Surrogate-model predictions

Ba on Si's site next to Pt on Si's site in diamond cubic Si was studied in ML-predicted HSE06, where its binding energy (positive if they attract) (between neutral defects) equals 1.78 eV.
Within ML-estimated HSE06, a vacancy of Hf next to interstitial O in monoclinic HfO2 is found to have an energy lowering upon pairing, v_Hf(0) + O_i(+1) → v_Hf–O_i(+1) of 2.09 eV.
The 1NN complex of Ti occupying one Hf site with one Mg atom in place of a host Hf atom in zircon-type HfSiO4 was studied in ML-HSE06, where its binding energy with pair and constituents neutral equals 0.25 eV.
Al at a site normally held by Sn paired with substitutional Ca on the Sn site at nearest-neighbour distance in rutile SnO2 was studied in ML-HSE06, where its defect-pair binding energy for Al_Sn(-1) + Ca_Sn(0) → Al_Sn–Ca_Sn(-1) equals 0.9 eV.
Within estimated HSE06, substitutional Cu on the Ga sublattice next to Li in place of one Ga atom in wurtzite GaN is found to have a binding energy when E_F lies at the conduction band's bottom of -1.83 eV.
Within ML-HSE06, Li at a site normally held by Al in the first coordination shell of the Al monovacancy in theta-Al2O3 is found to have a binding energy (attraction positive) for Li_Al(0) + v_Al(0) → Li_Al–v_Al(0) of 1.05 eV.
Within surrogate HSE06, a nearest-neighbor pair of zirconium on the silicon site and iron in place of one silicon atom in alpha-quartz SiO2 is found to have a binding energy for Fe_Si(-1) + Zr_Si(0) → Fe_Si–Zr_Si(-1) of -0.02 eV.
Within ML-HSE06, a complex of a Cu_La substitution and a vacancy on the O site in rhombohedral LaAlO3 in R-3c is found to have a fixed-charge binding energy (q = -1) of 0.9 eV.
Ga on Si's site next to La on Si's site in Si2N2O in Cmc21 was studied in ML-HSE06, where its fixed-charge binding energy (q = -1) equals 0.29 eV.
Within ML-estimated HSE06, Mg at a site normally held by Zn paired with Ta on the Zn sublattice at nearest-neighbour distance in wurtzite ZnO is found to have a charge-neutral pair binding energy of 0.01 eV.
Within surrogate HSE06, a vacant N site paired with Ge substituting for B at nearest-neighbour distance in bulk hexagonal BN is found to have an energy gain upon Ge_B(0) + v_N(0) → Ge_B–v_N(0) of 5 eV.
Mg occupying one Hf site as a nearest neighbour of the H interstitial in HfZrO4 in Pc (an ordered alloy) was studied in ML-HSE06, where its binding energy (positive if they attract) (between neutral defects) equals 4.82 eV.